Learned estimates of DFT results for known or invented materials (not first-principles results):

- triclinic Li4MnNbMo2O12 (P1, No. 1): ML-r²SCAN bulk elastic modulus 112 GPa
- hexagonal CaCu2Ga (P63/mmc, No. 194): ML-r²SCAN bare plasma frequency ω_pl 6.13 eV
- PbSbO2Cl (Cmcm): ML-r²SCAN average linear thermal expansion coefficient at 300 K 15.9 ×10⁻⁶ K⁻¹
- BiGa3Te3 (Cm), (110) surface: ML-r2SCAN+rVV10 surface formation energy 0.46 J m-2
- InAlP2(001) with a C49-TiSi2 overlayer: ML-r²SCAN areal energy density of the interface 0.50 J m-2
- tetragonal V2Co2Pd (P4/mbm, No. 127): ML-r²SCAN predicted band-gap energy 0.00 eV
- monoclinic HfLiTe4 (C2/m, No. 12): ML-r2SCAN+rVV10 formation energy from the elements -0.73 eV atom⁻¹
- SrIrTeO6 (P312), (0001) surface, from the bulk band edges: ML-r²SCAN E_vac − E_VBM 3.10 eV